At the ML-r2SCAN0 level, SrDy2O4 (Pnma) (remark: 4f levels left out) shows an estimated E_g of 6.47 eV.